According to ML-r2SCAN+rVV10 with HSE06 band edges, the Fe4N (111)/rhombohedral CuAlO2 (11-20) interface, coincidence cell 3 (remark: this method failed a lab check) has an electron barrier of 1.77 eV.
According to ML-r2SCAN+rVV10 with HSE06 band edges, the cubic TaN (100)/ZnSiAs2 (101) interface (remark: this method failed a lab check) has an electron barrier of 1.16 eV.
According to ML-r2SCAN+rVV10 with HSE06 band edges, Fm-3m ScS(100) on Fm-3m MgO(100), fit 2 (remark: this method failed a lab check) has an electron barrier of 2.54 eV.
According to ML-r2SCAN+rVV10 with HSE06 band edges, the hexagonal La (0001)/CaAgAs (10-10) interface (remark: this method failed a lab check) has an electron barrier of -0.07 eV.
At the ML-r2SCAN+rVV10 with HSE06 band edges level, the MoP (10-10)/MgO (100) interface (remark: this method failed a lab check) shows an electron barrier of 4.78 eV.
At the ML-r2SCAN+rVV10 with HSE06 band edges level, Pm-3m CoGa(110) on P213 RuGe(100) (remark: this method failed a lab check) shows an electron barrier of 0.33 eV.
According to ML-r2SCAN+rVV10 with HSE06 band edges, the Cu3Sn (001)/Ga3PO7 (11-20) interface (remark: this method failed a lab check) has an electron barrier of 2.00 eV.
At the ML-r2SCAN+rVV10 with HSE06 band edges level, the Ba3SnO (100)/AgCd2GaS4 (010) interface (remark: this method failed a lab check) shows an electron barrier of 0.20 eV.
According to ML-r2SCAN+rVV10 with HSE06 band edges, the TiSi (110)/GaSe (0001) (P63/mmc) interface (remark: this method failed a lab check) has an electron barrier of 0.32 eV.
At the ML-r2SCAN+rVV10 with HSE06 band edges level, the PrH2 (110)/AlGaN2 (010) [wurtzite (10-10)] interface (remark: this method failed a lab check; 4f levels left out) shows an electron barrier of 1.64 eV.
According to ML-r2SCAN+rVV10 with HSE06 band edges, the LaPt2 (110)/triclinic HfZrO4 (001) [baddeleyite (001)] interface (remark: this method failed a lab check) has an electron barrier of 1.30 eV.
According to ML-r2SCAN+rVV10 with HSE06 band edges, the La2BiO2 (103)/V2O5 (001) interface (remark: this method failed a lab check) has an electron barrier of 0.34 eV.
At the ML-r2SCAN+rVV10 with HSE06 band edges level, the Ta2N (0001)/Sr4As2O (101) interface (remark: this method failed a lab check) shows an electron barrier of -0.01 eV.
According to ML-r2SCAN+rVV10 with HSE06 band edges, Pm-3m TiIr3(110) on P3121 AlPO4(10-10), fit 2 (remark: this method failed a lab check) has an electron barrier of 1.29 eV.
According to ML-r2SCAN+rVV10 with HSE06 band edges, the Co2Si (101)/BiOF (001) interface (remark: this method failed a lab check) has an electron barrier of 0.84 eV.
According to ML-r2SCAN+rVV10 with HSE06 band edges, the Nb (100)/LaSeF (10-10) interface (remark: this method failed a lab check) has an electron barrier of 0.15 eV.
According to ML-r2SCAN+rVV10 with HSE06 band edges, the NbB (010)/AgCl (110) interface, coincidence cell 4 (remark: this method failed a lab check) has an electron barrier of 0.43 eV.
At the ML-r2SCAN+rVV10 with HSE06 band edges level, Fd-3m Bi2Ir2O7(100) on I41/amd SrAg2O2(100) (remark: this method failed a lab check) shows an electron barrier of 1.50 eV.
At the ML-r2SCAN+rVV10 with HSE06 band edges level, Cmcm ScSi(001) on P63mc AlN(10-10), fit 3 (remark: this method failed a lab check) shows an electron barrier of 2.38 eV.
According to ML-r2SCAN+rVV10 with HSE06 band edges, the TiH2 (101)/InGaSb2 (001) [zincblende (100)] interface (remark: this method failed a lab check) has an electron barrier of 0.06 eV.
According to ML-r2SCAN+rVV10 with HSE06 band edges, the Sc3InN (110)/K2S (111) interface (remark: this method failed a lab check) has an electron barrier of 0.03 eV.
At the ML-r2SCAN+rVV10 with HSE06 band edges level, the TiC (100)/ScNbO4 (010) interface (remark: this method failed a lab check) shows an electron barrier of 1.44 eV.
At the ML-r2SCAN+rVV10 with HSE06 band edges level, the Ta3B2 (100)/InGaP2 (001) [zincblende (100)] interface, coincidence cell 2 (remark: this method failed a lab check) shows an electron barrier of 0.89 eV.
According to ML-r2SCAN+rVV10 with HSE06 band edges, Pm-3m NiAl(110) on R-3m CsICl2(01-12) (remark: this method failed a lab check) has an electron barrier of 1.85 eV.